Output of a DFT surrogate for known or invented materials (not calculations).

crystal, symmetry, case, method, remark, result
trigonal Ti2Au3Sn, P-3m1, -, ML-DFT-r2SCAN, -, largest intraband plasma frequency 2.68 eV
Ba2TeO5, C2/c, at 300 K, ML-DFT-r2SCAN, -, four-phonon percentage of the total scattering rate of heat-carrying phonons 14.5
orthorhombic Mg4Te3O, Pmm2, absolute temperature 300 K, ML-r2SCAN+rVV10, -, thermal-conductivity-weighted median phonon lifetime 18.7 ps
monoclinic TlY11Al12N24, Pm, -, ML-DFT-r2SCAN, -, estimated band gap including spin-orbit coupling 1.97 eV
trigonal Zr4GaPN2, P-31m, -, ML-DFT-r2SCAN, -, width of the photon-energy range with hyperbolic dispersion 0.000 eV
HfGe, Pnma, -, ML-DFT-r2SCAN, -, vl 4.60 km/s
cubic AlP (aluminum phosphide), F-43m, "Ge(P) defect, at the allowed chemical potentials that minimize its formation energy", ML-r2SCAN with HSE06 band edges, further charges may be stable, formation energy E_f of the defect with charge 0 for a Fermi level at the top of the valence band 1.33 eV
monoclinic VO2 (vanadium dioxide), C2/c, (1 1 0) surface plane, ML-DFT-r2SCAN, -, estimated band gap at the surface 0.58 eV
KBi(MoO4)Cl2, P1, -, ML-DFT-HSE06, -, R (below Eg) 0.087
Ir4Si5(100) deposited on CaTe(100), -, -, ML-r2SCAN+rVV10, -, d_min (film–substrate) 2.72 Å
Lu2PO5F, P21/c, -, ML-r2SCAN shifted to the HSE06 gap, -, estimated absorption edge offset above Eg 0.381 eV
monoclinic RhSbO4, P2/c, -, ML-DFT-r2SCAN, -, hole DOS mass mdh 5.2 m_e
AgTeTi2O7, C2, -, ML-DFT-r2SCAN, -, Debye temperature ΘD based on the mean phonon frequency ⟨ω⟩ 660 K
monoclinic ZnGa4Sn, C2/m, -, ML-DFT-r2SCAN, -, unscreened intraband plasma energy 6.67 eV
tetragonal ordered GaSb0.5P0.5, P-4m2, P(Ga) defect, ML-DD-RSH-CAM, further charges may be stable, transition level ε(-/0) measured down from the CBM 0.02 eV
SnZnSe4, P-42c, -, ML-r2SCAN+rVV10 and r2SCAN, -, magnitude of the piezoelectric charge constant under hydrostatic pressure 0.44 pC/N